ML estimates for possibly hypothetical materials (not simulated directly).

tetragonal Bi4Zn8Pd9Ir3 [P-42m] | ML-r2SCAN meta-GGA | estimated band gap: 0.0 eV
Rb2GeClF9 [Cmcm] | ML-r2SCAN meta-GGA | estimated band gap: 3.9 eV
orthorhombic Sn3Mn3Ge4S2O9 [Cmm2] | ML-r²SCAN+rVV10 | estimated band gap: 1.4 eV
monoclinic Ag2Se [C2/m] | ML-r²SCAN+rVV10 | estimated band gap: 0.1 eV
RbSe2S [P21/m] | ML-r²SCAN+rVV10 | estimated band gap: 1.0 eV
triclinic Mo2RuTm17SbO36 [P1] | ML-r2SCAN meta-GGA (remark: 4f levels left out) | estimated band gap: 0.8 eV
LaMgGaAl2 [Imm2] | ML-r2SCAN meta-GGA | estimated band gap: 0.0 eV
cubic Al2SiTe2Se2 [Fm-3m] | ML-r²SCAN+rVV10 | estimated band gap: 0.1 eV
trigonal In2Mg3N2 [P-3m1] | ML-r2SCAN meta-GGA | estimated band gap: 0.0 eV
CaLa6YAl2Pt2 [R-3m] | ML-r2SCAN meta-GGA | estimated band gap: 0.0 eV
monoclinic VK2OF5 [Cm] | ML-r2SCAN meta-GGA | estimated band gap: 3.4 eV
Ca4Bi3 [I-43d] | ML-r²SCAN+rVV10 | estimated band gap: 0.0 eV